InSb/Al0.25In0.75P, (001) orientation, at the in-plane lattice constant of GaAs by ML-HSE06 + SOC (remark: this method failed a lab check) => CBO (In0.75Al0.25P − InSb) 0.59 eV
La(111) deposited on ZrO2(110) (polar orthorhombic hafnia structure) by ML-r2SCAN+rVV10 with HSE06 band edges => ΦBn 1.06 eV
MoS2 (space group P63/mmc), (0001) slab by an ML model of the study of adsorption in HSE06 (starting from r2SCAN+rVV10's structures) => E_ads of CO (HSE06) 0.02 eV
Ti2SiS5 (space group Cm) by ML-hybrid DFT (HSE06) => predicted band-gap energy 0.78 eV
VSn2 on 6H-SiC(000-1) by ML-DFT (r2SCAN) => specific interface energy γi 1.59 J/m2
MgPdCl6 (space group P-31c) by ML-hybrid DFT (HSE06) => predicted band-gap energy 2.74 eV
Ta5W4Ag (space group P4/mmm) by ML-DFT (r2SCAN) => E_form 0.01 eV per atom
amorphous ITZO (In:Zn:Sn = 63:22:15) by ML-r2SCAN+rVV10 (remark: a learned potential made the glass) => modulus of elasticity 109 GPa
RbLa2OsO6 (space group P21/c), (11-3) slab, from the bulk band edges by ML-hybrid DFT (HSE06) => ionization energy 4.80 eV
Si2Te3S (space group Cm), missing S atom (v_{S}) by ML-hybrid DFT (HSE06) (remark: further charges may be stable) => acceptor ionization energy (0/−1) 1.70 eV
Hf3Mn2Ga6 (space group Pmmn) by ML-r2SCAN, quasi-harmonic to first order => average linear CTE at 300 K (r2SCAN) 12.3 ×10⁻⁶ K⁻¹
InFe2Ni7As4 (space group P-43m) by ML-DFT (r2SCAN) => B0 151 GPa
Nb2Ni2GeSe4 (space group P-3m1) by ML-DFT (r2SCAN) => predicted band-gap energy 0.00 eV
Al2GeS (space group I-42d) by ML-hybrid DFT (HSE06) => high-frequency dielectric constant ε∞ 8.7
amorphous Hf79La11C10 oxide by ML-r2SCAN with HSE06's shift (remark: a learned potential made the glass; this method failed a lab check) => predicted Tauc-plot optical bandgap 5.38 eV
ZnInAl (space group P21/m) by ML-DFT (r2SCAN) => E_form 0.07 eV per atom